Surrogate-model predictions

Crystal & Space group & System & Method & Remark & Result \\
\hline
α-Al2O3 & R-3c & In in place of one Al atom next to Mo in place of one Al atom & ML-HSE06 & shallow levels aren't counted & transition level above valence band (-2/-3) 7.82 eV \\
monoclinic HfO2 & - & 1NN complex of substitutional Ti on the Hf site with substitutional W on the Hf site & ML-HSE06 & shallow levels aren't counted & transition level above valence band (+2/+1) 2.9 eV \\